Surrogate-model predictions

With estimated r2SCAN+rVV10, we obtain for the InI (010)/CdAs₂O₆ (101̄0) interface a W_sep of 0.8 J m⁻².
With estimated r2SCAN+rVV10, we obtain for a film of CuZn (110) on SnO₂ (110) (remark: this method failed a lab check: a work of adhesion's change between two substrates) a W_sep of 1.6 J m⁻².
With estimated r2SCAN+rVV10, we obtain for the LaSF (001)/BeTe (110) interface a W_sep of 0.4 J m⁻².
With estimated r2SCAN+rVV10, we obtain for Fddd TiGe2(111) on I4/mcm SrS2(100) (remark: this method failed a lab check: work of separation) a W_sep of 0.8 J m⁻².
With estimated r2SCAN+rVV10, we obtain for I4/mmm TiGa3(001) on I-42m Cu2ZnGeS4(001) (remark: this method failed a lab check: work of separation) a W_sep of 1.9 J m⁻².
With estimated r2SCAN+rVV10, we obtain for the Cu₃Au (111)/Sc₃InN (100) interface a W_sep of 2.8 J m⁻².
Calculations on the Ca₂Ta₂O₇ (110)/ScTaO₄ (110) interface with estimated r2SCAN+rVV10 yield a W_sep of 1.4 J m⁻².
Calculations on the Sr₂B₂O₅ (101)/Si₂N₂O (110) interface with estimated r2SCAN+rVV10 yield a W_sep of 1.7 J m⁻².
With estimated r2SCAN+rVV10, we obtain for Fdd2 TiP2S6(100) on I-4 ZnAl2Se4(100) a W_sep of 0.3 J m⁻².
With estimated r2SCAN+rVV10, we obtain for the Ti₅Si₃ (101̄0)/Sr₃BiN (110) interface (remark: this method failed a lab check: work of separation) a W_sep of 2.1 J m⁻².
Calculations on a film of Nb (110) on MgB-terminated MgB₂ (101̄4) with estimated r2SCAN+rVV10 (remark: this method has passed no lab check, and failed one on pairs that react) yield a W_sep of 3.2 J m⁻².
Calculations on Pm-3m ScF3(100) on I-42d MgGeAs2(100) with estimated r2SCAN+rVV10 yield a W_sep of 1.2 J m⁻².